Machine-learning estimates for known or invented materials (not simulated directly):

Q: What does an ML model of the study of adsorption in HSE06+D4 (starting from r²SCAN's structures) give for Hf3C2N(0 1 0) surface (space group Immm, #71)?
A: The adsorption energy of hydrogen from HSE06 with the D4 dispersion correction is -0.29 eV.

Q: What does ML-r²SCAN give for amorphous SiO2/HfO2 with an oxide layer of 75% Ca and 25% Na (remark: a learned potential made the glass; this method failed a lab check; the HfO2 is largely crystalline)?
A: The change in threshold voltage is -1.096 V.

Q: What does ML-r²SCAN give for CaTiPt2(1 0 0) surface (space group P4/mmm, #123)?
A: The work function Φ is 3.81 eV.

Q: What does ML-r²SCAN give for (Ta,Ra)O_x-inserted amorphous SiO2/HfO2 (inserted cations: 75% Ta, 25% Ra) (remark: a learned potential made the glass; this method failed a lab check; the HfO2 is largely crystalline)?
A: The change in threshold voltage is -0.555 V.